These calculated values have been blurred a little, so none is exact

approximate HSE predicts that C at the O position next to Mg at the Hf position in monoclinic hafnium dioxide has a donor level (+/0) above Ev of 3.07 eV.